Al₃ZnAg₁₂ (#123) | ML-DFT (r2SCAN) | reflectance (650 nm): 82.1 %
Pd₅Ag₄Zn₆Mn₅ (#225) | ML-DFT (r2SCAN) | reflectance (650 nm): 65.6 %
Al₂Sc₃ (#123) | ML-DFT (r2SCAN) | reflectance (650 nm): 57.0 %
Au₄PdMg (#12) | ML-DFT (r2SCAN) | reflectance (650 nm): 65.0 %
In₃ScO₃ (#146) | ML-DFT (r2SCAN) | reflectance (650 nm): 51.6 %
TiTaGe₂Ba₂ (#99) | ML-DFT (r2SCAN) | reflectance (650 nm): 43.1 %
In₂MgBa₃ (#5) | ML-DFT (r2SCAN) | reflectance (650 nm): 53.5 %
Sn₃NbLa (#194) | ML-DFT (r2SCAN) | reflectance (650 nm): 53.4 %
In₈O (#139) | ML-DFT (r2SCAN) | reflectance (650 nm): 81.3 %
Ca3Ga2Si2Ag4Pt16 (C2/m) | ML-DFT (r2SCAN) | reflectance (650 nm): 59.8 %
Au₃MgAs (#99) | ML-DFT (r2SCAN) | reflectance (650 nm): 63.4 %
In₂Au₆La (#71) | ML-DFT (r2SCAN) | reflectance (650 nm): 68.1 %
SrIn3Bi (I4mm) | ML-r2SCAN+rVV10 | reflectance (650 nm): 60.4 %
Au₂PdCuZnMg₄Ca₄ (#6) | ML-DFT (r2SCAN) | reflectance (650 nm): 74.3 %
Cu₂Pd₅Ba₂ (#99) | ML-DFT (r2SCAN) | reflectance (650 nm): 49.7 %
La₂SnSe₃ (#71) | ML-r2SCAN+rVV10 | reflectance (650 nm): 29.2 %